| Formula | Symmetry | Case | Theory | Remark | Result |
|---|---|---|---|---|---|
| AlInP2(100) [zincblende (110)] grown on MgI2(0001) | - | - | ML-r2SCAN+rVV10 with HSE06 band edges | - | barrier height for holes going from the film to the substrate 1.1 eV |
| KMoNaS4 | P21/m | - | ML-r2SCAN+rVV10 | - | formation energy -1.1 eV/atom |
| As2CaO5 | Pmmn | at 300 K | ML-r2SCAN+U | - | monoisotopic lattice thermal conductivity 2.9 W/(m K) |
| strontium hydrogen selenite | P-1 | - | ML-HSE06 | - | high-frequency dielectric constant 2.8 |
| interface of NaSbO3 with Ba0.5Sr0.5TiO3 on a (001) CaHfO3 substrate | - | - | an ML model of a dielectric-dependent hybrid + spin-orbit coupling | this method failed a lab check | barrier height for holes going from the first layer to the second layer -0.9 eV |
| Ba2GeS4 | I-42m | - | ML-r²SCAN | - | ε(0) 13 |
| Ge7Si9 | Pm | Sb on Ge's site | ML-r2SCAN with HSE06 band edges | further charges may be stable | E(0/+) - E_VBM 1.0 eV |
| Hf2GeAl3 | R-3m | (01-12) surface | an ML model of the study of adsorption in HSE06+D4 (starting from r2SCAN's structures) | - | HSE06-D4 adsorption energy of OH -1.9 eV |
| MgV2F12 | P63mc | - | ML-HSE06 | - | predicted VBM–CBM gap 4.9 eV |
| Be3C2Mg9O16 | Cm | - | ML-HSE06 | - | ε(0) 8 |
| BaSbO2Cl | Cmcm | Se on Sb's site | ML-HSE06 | further charges may be stable | E(0/+) - E_VBM 2.1 eV |
| Cu3Ga4Pd14Sn11Sr6 (111) | P4mm | - | ML-GGA-PBEsol | - | work function φ 3.8 eV |
| W2B(101)/AlAs(100) | - | - | ML-r2SCAN+rVV10 | this method failed a lab check | ideal work of separation 3.1 J/m2 |
| Ag2CoRu6 (101) | Pnna | - | ML-r²SCAN | - | work function φ 4.5 eV |
| Ba3Ca2Pd6PbO12 | Fmmm | - | ML-r²SCAN | without LO-TO splitting | maximum zone-center phonon frequency (no LO-TO splitting) 620 cm⁻¹ |
| Ca6LaMg2GaPtO13 | C2/m | - | ML-r²SCAN | - | bulk modulus 128 GPa |
| Rb2P3(111) grown on SnO2(100) | - | - | ML-r2SCAN+rVV10 with HSE06 band edges | - | barrier height for holes going from the film to the substrate 3.4 eV |
| BaGeOs4Si2 | P4/mmm | - | ML-r²SCAN | - | bulk modulus 115 GPa |
| In(101) on BaO-ended BaTiO3(001) (cubic perovskite structure) | - | - | ML-r2SCAN+rVV10 | this method failed a lab check | ideal work of separation 0.6 J/m2 |
| MoTe2 monolayer contacted by ZrTe2 | - | - | ML-r2SCAN+rVV10 | - | work of separation without relaxation 0.3 J/m2 |
| SiO2/HfO2 (amorphous, oxide dipole layer with Nd/Dy = 75/25) | - | - | ML-r²SCAN | a learned potential made the glass; this method failed a lab check; the HfO2 is largely crystalline | Vth shift -0.54 V |
| Bi2HgSr2 | Cmc21 | - | ML-HSE06 with spin-orbit coupling | - | predicted VBM–CBM gap 0.0 eV |
| Mg2PdZn5 | Cmcm | - | ML-r²SCAN | - | bare plasma frequency ωpl 5.7 eV |
| Be2CaN2 (10-11) | P-3m1 | from the bulk band edges | ML-HSE06 | - | E_vac − E_VBM 3.5 eV |
| La3NSe3 | P21/c | - | ML-r2SCAN+rVV10 | without LO-TO splitting | maximum zone-center phonon frequency (no LO-TO splitting) 483 cm⁻¹ |
| ditantalum pentoxide | C2 | - | ML-r2SCAN+rVV10 | without LO-TO splitting | maximum zone-center phonon frequency (no LO-TO splitting) 891 cm⁻¹ |
| B6MoRe2 | Cmcm | - | ML-r²SCAN | - | bulk modulus 339 GPa |
| glassy Ga14Ge14Te33Se39 | - | - | ML-HSE06 | a learned potential made the glass | predicted bandgap without tail states 1.6 eV |
| BiNi24P7S32 | P-42m | - | ML-HSEsol | - | formation energy -0.5 eV/atom |
| glassy 75WO3–25SiO2 (mol%) | - | - | ML-r2SCAN+rVV10 | a learned potential made the glass | E 40 GPa |
| BaCrF5 (110) | C2/c | - | ML-r2SCAN+U | - | E_vac − E_VBM 5.9 eV |
| Sc0.9Hf0.1Se1.55 in contact with MoS2 monolayer | - | - | ML-r2SCAN with hybrid band edges | a learned potential made the glass; this method failed a lab check | CBO (insulator relative to the semiconductor) 1.4 eV |